{"formula": "Mg₇Mn₅O₁₂", "sg": "P3m1", "xc": "ML-r²SCAN+U", "estimated band gap [eV]": 2.58}
{"formula": "Ge₄Si₅O₁₈", "sg": "C2", "xc": "ML-r2SCAN", "hole mass [m_e]": 10.9}
{"formula": "Cu(001) on MoO3(100) (molybdite structure)", "xc": "ML-r²SCAN+rVV10 with HSE06 band edges", "electron barrier [eV]": 0.36}
{"formula": "(112) GeFePt₂ surface", "sg": "I4/mmm", "xc": "ML-r2SCAN", "adsorption energy of Cl by r2SCAN [eV]": -1.12}
{"formula": "EuHO", "sg": "P2₁/c", "xc": "ML-r2SCAN", "mean lattice thermal conductivity with one isotope of each element at 300 K by the Boltzmann equation in r2SCAN [W/(m K)]": 9.5}
{"formula": "Cd₂Al₂Te₅", "sg": "P3̄m1", "xc": "ML-r2SCAN", "mean electron mass [m_e]": 0.215}
{"formula": "MgCl₂(0001) deposited on AlN(112̄0)", "xc": "ML-r²SCAN+rVV10 with HSE06 band edges", "valence offset (film less substrate) [eV]": -2.45}
{"formula": "Cu₂FeS₃", "sg": "R3m", "xc": "ML-r2SCAN", "phonon-limited resistivity at 300 K [μΩ cm]": 78}